Surrogate-model predictions

At the ML-estimated r²SCAN+rVV10 level, tetragonal SrHCl (001) with a monoclinic Ni5Ge3 (100) overlayer (remark: this method failed a lab check: work of separation) shows an interfacial work of separation of 0.51 J/m^2.
At the ML-estimated r²SCAN+rVV10 level, TiO2 (101) (I41/amd) with a cubic K3AuO (110) overlayer shows an interfacial work of separation of 0.77 J/m^2.
At the ML-estimated r²SCAN+rVV10 level, tetragonal SrO2 (001) with an orthorhombic CaTi2O4 (001) overlayer (remark: this method failed a lab check: work of separation) shows an interfacial work of separation of 1.24 J/m^2.
At the ML-estimated r²SCAN+rVV10 level, orthorhombic AlGaN2 (010) [wurtzite (10-10)] with a tetragonal BaCu2O2 (112) overlayer shows an interfacial work of separation of 1.65 J/m^2.
According to ML-estimated r²SCAN+rVV10, cubic PdAs2 (110) with a tetragonal Nb4O5 (100) overlayer has an interfacial work of separation of 2.73 J/m^2.
At the ML-estimated r²SCAN+rVV10 level, cubic LaCd (110) with a hexagonal Zn (0001) overlayer shows an interfacial work of separation of 1.86 J/m^2.
According to ML-estimated r²SCAN+rVV10, tetragonal AlInP2 (100) [zincblende (110)] with a cubic Ir (110) overlayer (remark: this method failed a lab check: work of separation) has an interfacial work of separation of 3.42 J/m^2.
At the ML-estimated r²SCAN+rVV10 level, cubic AlSb (110) with a cubic ThTe (110) overlayer (remark: this method failed a lab check: work of separation) shows an interfacial work of separation of 1.07 J/m^2.
At the ML-estimated r²SCAN+rVV10 level, cubic GaAs (100) with a rhombohedral Zr3O (10-11) overlayer (remark: this method failed a lab check: work of separation) shows an interfacial work of separation of 3.31 J/m^2.
According to ML-estimated r²SCAN+rVV10, cubic Au (100) with an orthorhombic PtGe (011) overlayer has an interfacial work of separation of 2.14 J/m^2.
According to ML-estimated r²SCAN+rVV10, I4/mmm TiH2(112) on Fm-3m Co2FeAl(100) has an interfacial work of separation of 3.38 J/m^2.
According to ML-estimated r²SCAN+rVV10, monoclinic MoO2 (100) with a cubic SrPd2 (111) overlayer has an interfacial work of separation of 1.67 J/m^2.
According to ML-estimated r²SCAN+rVV10, cubic CaS (100) with a monoclinic Gd3BiO3 (100) overlayer has an interfacial work of separation of 1.04 J/m^2.
At the ML-estimated r²SCAN+rVV10 level, P212121 BaSiO3(001) on I41/a BaMoO4(101) shows an interfacial work of separation of 0.68 J/m^2.
According to ML-estimated r²SCAN+rVV10, tetragonal Ba2CaWO6 (101) with an orthorhombic ScAlN2 (100) [wurtzite (11-20)] overlayer has an interfacial work of separation of 1.91 J/m^2.
At the ML-estimated r²SCAN+rVV10 level, P6/mmm ZrB2(10-11) on I4/m Zr5Te4(110) shows an interfacial work of separation of 1.61 J/m^2.